## Co2CuSnAl4 [R-3m]
ML-r2SCAN results
plasma energy ħω_p: 4.67 eV

## YTa3Sn2Ir27Rh6 [Cmmm]
ML-LDA results
bulk modulus B: 334 GPa

## monoclinic ZrS₃(001) with a cubic KTaO₃(110) overlayer
ML-r²SCAN+rVV10 with HSE06 band edges results
valence band offset (KTaO₃ relative to ZrS₃): -0.89 eV

## (010)-oriented CaSi₂Sr₃ surface [Ibam, No. 72], from the bulk band edges
ML-r2SCAN results
ionisation energy: 2.32 eV

## GaO₆SbZr [P4₂nm, No. 102], at 300 K
ML-r²SCAN+U results
κ_lat without phonon-isotope scattering: 10.7 W/mK

## Al3Sc(111) on BN(0001) (layered boron nitride structure)
ML-r²SCAN+rVV10 with HSE06 band edges results
n-type Schottky barrier height: 3.18 eV

## Ru host with Te solute at T = 900 K
ML-r2SCAN results
grain boundary segregation free energy: -0.99 eV

## glassy 94Ta₂O₅-6La₂O₃ (mol%)
ML-r²SCAN+rVV10 results
remark: a learned potential made the glass
density (d): 7.45 g/cm^3

## cubic SrTiO₃(100) with a half-Heusler DyNiSb(100) overlayer
ML-r²SCAN+rVV10 with HSE06 band edges results
remark: 4f levels left out
valence band offset (DyNiSb relative to SrTiO₃): 3.25 eV

## Ba₂F₆InTe [C2/m, No. 12]
ML-r²SCAN+rVV10 results
heat of formation: -3.20 eV atom⁻¹

## Rb2(N3)I [P31m]
ML-HSE06 results
electronic part of the relative permittivity (ε_el): 2.54

## (001)-oriented O₆SbScSr₂ surface [P2₁/c, No. 14], from the bulk band edges
ML-HSE06 results
ionisation energy: 5.83 eV

## PbHfₓGe₁₋ₓO₃ (x = 0.5)/PbHfO₃, coherently strained to (001)-oriented BaSnO₃
an ML model of a dielectric-dependent hybrid+SOC results
remark: this method failed a lab check
valence band offset (PbHf₀.₅Ge₀.₅O₃ relative to PbHfO₃): -0.05 eV

## Rh₂TaTe₃ [C2/m, No. 12]
ML-r²SCAN+rVV10 results
bulk modulus B: 45.2 GPa

## glassy In₂₆As₄Se₇₀
ML-r²SCAN with HSE06's shift results
remark: a learned potential made the glass; this method failed a lab check
predicted Tauc optical gap: 1.34 eV

## Ca₃O₄Sr [Pm-3m, No. 221], neutral O vacancy, O-rich
ML-r²SCAN+U results
formation energy: 7.10 eV

## Ag₄₈AsW₁₅ [Fmm2, No. 42]
ML-r2SCAN results
shear modulus of elasticity: 42.6 GPa

## Ag₂BiNbO₆ [R3, No. 146]
ML-r²SCANh results
heat of formation: -1.33 eV atom⁻¹

## CoO₃Si [Pnma, No. 62], at 300 K
ML-r²SCAN+U results
κ_lat without phonon-isotope scattering: 7.6 W/mK

## As₂LiMg₂Na [P4/nmm, No. 129]
ML-r2SCAN results
heat of formation: -0.83 eV atom⁻¹

## CoO₆Sr₂Ta [Fm-3m, No. 225]
ML-r²SCAN+U results
hole mass: 3.5 mₑ

## Fe₂GdKO₅ [Pmma, No. 51], at 300 K
ML-r²SCAN+U results
κ_lat without phonon-isotope scattering: 3.7 W/mK

## Ag₂KNa₃P₂ [Pm, No. 6], P hopping between interstitial positions, path: the easiest
ML-r²SCAN+rVV10 on a learned potential's paths results
migration barrier E_m: 0.61 eV

## Ag(111) on Ti-ended CaTiO3(010) (orthorhombic perovskite structure)
ML-r²SCAN+rVV10 results
remark: this method failed a lab check
separation work: 0.83 J/m2